Ba₅H₁₅Ru₂Pt (space group P4̄m2), T = 300 K by ML-DFT (r2SCAN) => volumetric heat capacity at constant volume 1.55 MJ/(m³ K)
ZnIn₂VO₆ (space group P1), T = 300 K by ML-r²SCAN+U => volumetric heat capacity at constant volume 2.80 MJ/(m³ K)